Machine-learning estimates, not calculations

crystal, functional, remark, work of separation [J/m²]
cubic Ba3SnO(100)/cubic ZrOS(100) interface, ML-estimated r2SCAN+rVV10, this method failed a lab check: work of separation, 2.59